The following values are all machine-learning estimates of the named functional's results, rather than calculations or measurements. Some random noise has been added.

The segregation energy (minimum dopant energy over interface sites minus its energy within the semiconductor) that ML-r2SCAN assigns to Ca5Ge3 on Si(110) with the W interstitial at the interface (remark: an idealized interface) is about -1.52 eV.
For the interface segregation energy (referenced to the dopant inside the semiconductor, negative if the best interface site attracts it) of substitutional N on the Si site located at the Si(111)/ReSi (relaxed from COD 4124670) boundary (remark: an idealized interface), ML-r2SCAN yields about -0.7 eV.
For reference, the ML-r2SCAN interfacial segregation energy for an extra Zn atom between lattice sites at the Si(111) face beneath a layer of Mo3P (remark: an idealized interface) is -1.95 eV.
In the case of the Li_i defect sitting between the TiPt8 (relaxed from COD 1522696) film and the SiGe(110) surface (remark: an idealized interface), the interface segregation energy from ML-r2SCAN is -1.2 eV.
The short answer is that the ML-r2SCAN segregation energy (negative when the best interface site is more stable than a site inside the semiconductor) for the H interstitial at the buried interface of Cu-covered Ge(110) (remark: an idealized interface) is -0.9 eV.
When the Si_Ge substitutional defect where Zr5Ge3 meets Ge(111) (remark: an idealized interface) is treated with ML-r2SCAN, the interfacial segregation energy is 0.0 eV.
The ML-r2SCAN value of the minimum segregation energy (interface minus semiconductor interior, at the most favourable site) for the Sb-on-Si substitution sitting between the YSi (CrB type) film and the SiGe(110) surface (remark: an idealized interface) is -1.1 eV.
When N on the Ge sublattice placed at the Re-on-Ge(110) interface (remark: an idealized interface) is treated with ML-r2SCAN, the interfacial segregation energy is about -3.1 eV.
Density functional theory with ML-r2SCAN puts the dopant segregation energy (best interface site relative to the semiconductor interior, negative if the interface is preferred) for the Mo3Ga (relaxed from COD 4003990)/Si(001) interface with one Pd atom in an interstitial position (remark: an idealized interface) at -2.2 eV.
If you need the best-site segregation energy (interface minus semiconductor interior) for interstitial Zr sitting between the Y3Si5 (AlB2 type with ordered vacancies) film and the Ge(110) surface (remark: an idealized interface), ML-r2SCAN gives -3.48 eV.
ML-r2SCAN predicts the segregation energy (energy change on moving the dopant from inside the semiconductor to its most stable interface site) for a single O interstitial at the junction of Er (hcp) and Si(111) (remark: an idealized interface) to be -3.1 eV.
According to ML-r2SCAN, the segregation energy per atom (most stable interface position minus a position inside the semiconductor) for interstitial C at the Ge(001) face beneath a layer of PtIn2 (relaxed from COD 9009697) (remark: an idealized interface) equals -1.8 eV.
Applied to an extra Ta atom between lattice sites at the plane of contact between VGe2 and Si(110) (remark: an idealized interface), ML-r2SCAN gives the interface segregation energy as about -2.56 eV.
Entry for the amorphous Ga2O3/Si3Ge(001) heterointerface hosting an interstitial Cl atom (remark: an idealized interface; a learned potential made the glass): ML-r2SCAN segregation energy (minimum dopant energy over interface sites minus its energy within the semiconductor) = about -3.0 eV.
We consider one Hf atom in an interstitial position at the Si(001) face beneath a layer of Y (remark: an idealized interface), for which the ML-r2SCAN best-site segregation energy is -1.7 eV.
Q: What is the ML-r2SCAN bulk-to-interface transfer energy (dopant energy at the best interface site minus that in the semiconductor) for the Co_i defect where ZrSi2 meets SiGe(001) (remark: an idealized interface)? A: -2.9 eV.
Going by ML-r2SCAN, the dopant segregation energy (positive if the dopant prefers the semiconductor interior to every interface site) for interstitial Au located at the Ge(111)/WGe2 (MoSi2 type) boundary (remark: an idealized interface) should be -1.5 eV.
